# Learned estimates of DFT results for materials that may not exist (not calculations)

crystal & theory & remark & electron barrier [eV] \\
\hline
Ti3Al(0001) contact on GaAs(100), fit 4 & ML-r2SCAN+rVV10 with HSE06 band edges & this method failed a lab check & 0.92 \\
P4/mmm FePt(100) on I41/amd ZrSiO4(110) & ML-r2SCAN+rVV10 with HSE06 band edges & this method failed a lab check & 1.66 \\
MnPt(001) contact on SrSb2O6(10-11) & ML-r2SCAN+rVV10 with HSE06 band edges & this method failed a lab check & 0.69 \\
ZrTe(10-10) contact on AgGaS2(110) & ML-r2SCAN+rVV10 with HSE06 band edges & this method failed a lab check & 0.92 \\
Cu(100) contact on SrGeO3(11-1) & ML-r2SCAN+rVV10 with HSE06 band edges & this method failed a lab check & 0.97 \\
TaTe2(20-1) contact on InP(100) & ML-r2SCAN+rVV10 with HSE06 band edges & this method failed a lab check & 0.96 \\
TiN(100) contact on KBrO3(11-20) & ML-r2SCAN+rVV10 with HSE06 band edges & this method failed a lab check & 1.60 \\
Ag(110) contact on ZrSe2(0001) & ML-r2SCAN+rVV10 with HSE06 band edges & this method failed a lab check & 0.16 \\
ScS(100) contact on TiPtSn(100) & ML-r2SCAN+rVV10 with HSE06 band edges & this method failed a lab check & 0.69 \\
NbIr(110) contact on AgSbF6(100) & ML-r2SCAN+rVV10 with HSE06 band edges & this method failed a lab check & 0.04 \\
LaS(100) contact on BaH2(100) & ML-r2SCAN+rVV10 with HSE06 band edges & this method failed a lab check & 0.77 \\
Pbam Ti9Se2(010) on Fm-3m Be2C(111) & ML-r2SCAN+rVV10 with HSE06 band edges & this method failed a lab check & 1.13 \\